Estimated by a model fitted to DFT

Within ML-predicted r2SCAN+rVV10, the InSe(0001) [P-6m2]/tetragonal PbTiO3(100) interface is found to have a work of separation of 0.33 J/m².
Within ML-predicted r2SCAN+rVV10, KMgF3(110) (cubic perovskite structure) covered by Ir(001) (remark: this method failed a lab check: a work of adhesion's change between two substrates) is found to have a work of separation of 0.71 J/m².
I4/m Ti5Te4(100) on P63/mmc WSe2(0001) was studied in ML-predicted r2SCAN+rVV10 (remark: this method failed a lab check: work of separation), where its work of separation equals 0.18 J/m².
the tetragonal AgTcO4(101)/monoclinic BiVO4(11-1) interface was studied in ML-predicted r2SCAN+rVV10, where its work of separation equals 0.99 J/m².